MnKRbI4 [P21/m, #11] | ML-HSE06 hybrid DFT | predicted E_g 4.22 eV
CuHfGeAs [P4/nmm, #129] | ML-r2SCAN meta-GGA | predicted E_g 0.00 eV
BiInPd2Nb2 [I-42d, #122] | ML-r2SCAN meta-GGA | hole effective mass 0.81 m_e
tetragonal Pb2ZrTiO6(110) [perovskite (100)]/SiC(111)B [F-43m] heterostructure | ML-r²SCAN+rVV10 with HSE06 band edges | hole barrier from Pb2ZrTiO6 into SiC -1.39 eV
Bi in Cu at 500 K | ML-r2SCAN meta-GGA | Gibbs free energy of grain boundary segregation -1.04 eV
Co2BaO4 (0 0 1) [Pnma, #62], from the bulk band edges | ML-r2SCAN meta-GGA | ionization potential (IP) 4.02 eV
KTaO3/BaSnO3 on SrTiO3(001) | an ML model of a dielectric-dependent hybrid + SOC (remark: this method failed a lab check) | electron barrier from KTaO3 into BaSnO3 -0.29 eV
Mn3La2Si2 (0 0 1) [Pmma, #51] | ML-r2SCAN meta-GGA | E_ads(O) from r2SCAN -2.63 eV
Ca2Sr3P3 [P63/mcm, #193], Sr–Ca antisite pair, charge: 0 | ML-r²SCAN+rVV10 | energy cost of swapping two nearby atoms 0.21 eV
a-La0.5Sm0.5O1.09N0.27/SiGe3 insulator-semiconductor interface | ML-r²SCAN with hybrid band edges (remark: a learned potential made the glass; this method failed a lab check; 4f levels left out) | conduction-band offset ΔE_c (La0.5Sm0.5O1.09N0.27 relative to SiGe3) 1.54 eV
RhNi2Te6 [P3, #143] | ML-r²SCAN+rVV10 | formation energy -0.27 eV atom⁻¹
AlIrMg2 [F-43m, #216] | ML-r2SCAN meta-GGA | plasma frequency 6.52 eV
Ge4Se9 [Pca21, #29], H incorporated on the Se sublattice (HSe) | ML-r²SCAN+rVV10 with HSE06 band edges (remark: further charges may be stable) | charge-state transition level (1+/0) referenced to the VBM 1.04 eV
PbFCl-type BaHBr(001)/cubic Cu3TaSe4(110) heterostructure | ML-r²SCAN+rVV10 with HSE06 band edges | hole barrier from BaHBr into Cu3TaSe4 -1.26 eV
CuNaK6S4 [P21, #4] | ML-HSE06 hybrid DFT | predicted E_g 2.97 eV
AuZn2RhBa [R3, #146] | ML-r2SCAN meta-GGA | predicted E_g 0.00 eV
PdK2Si5S12 (2 1 1) [I4/mcm, #140] | ML-r²SCAN+D4 | ionization potential (IP) 5.21 eV
Ba5Sb3Cl [P4212], Ba migration by the interstitial mechanism, charge: 2, path: the easiest | ML-r²SCAN+rVV10 on a learned potential's paths | diffusion barrier 0.33 eV
ScGaRu4Mn2 (11-20) [R-3m, #166] | ML-r2SCAN meta-GGA | work function φ 4.36 eV
Ga8Ir3U3 [Immm, #71] | ML-r2SCAN meta-GGA | plasma frequency 1.91 eV
Cr2Ta12MgS24 [P2/m, #10] | ML-r2SCAN meta-GGA | predicted E_g 0.00 eV
In0.875Ga0.125As/GaAs0.8125P0.1875 on GaAs0.125Sb0.875(110) | ML-HSE06 + SOC (remark: this method failed a lab check) | hole barrier from In0.875Ga0.125As into GaAs0.8125P0.1875 -0.19 eV
MgCa2P2 [P63/mcm, #193], 300 K | ML-r²SCAN+rVV10 | lattice thermal conductivity κ_pure of isotopically pure material 4.1 W/m-K
Cu(111) contact to single-layer TiS3 | ML-r²SCAN+rVV10 | W_ad (unrelaxed) 1.35 J m-2
TiN(001) on a BaO(001) substrate | ML-r²SCAN+rVV10 (remark: this method failed a lab check) | work of interfacial separation per unit area 0.73 J m-2
spinel Mg2GeO4(110)/trigonal MgAl2C2(10-11), coincidence cell 2 | ML-r²SCAN+rVV10 (remark: this method failed a lab check) | interface separation energy 1.76 J m-2
Pnma LaInO3(100) on Fm-3m KBr(110) | ML-r²SCAN+rVV10 (remark: this method failed a lab check) | interface separation energy 0.56 J m-2
Bi2Ru4NdGa4Sb2O6 [I4/mmm, #139] | ML-r2SCAN meta-GGA | shear modulus 51 GPa
K3Fe5As6O24 [C2/c, #15] | ML-HSE06 hybrid DFT | predicted E_g 3.63 eV
Ag(111) on a CaMoO4(112) substrate | ML-r²SCAN+rVV10 with HSE06 band edges | Schottky barrier to the conduction band 0.74 eV
Ge–Se–S glass (28 at.% Ge, 51 at.% Se and 21 at.% S) | ML-r²SCAN+rVV10 (remark: a learned potential made the glass) | modulus of elasticity 13.5 GPa
bcc Ta(110)/orthorhombic BaCu2Se2(100) interface | ML-r²SCAN+rVV10 with HSE06 band edges (remark: this method failed a lab check) | Schottky barrier to the conduction band 0.76 eV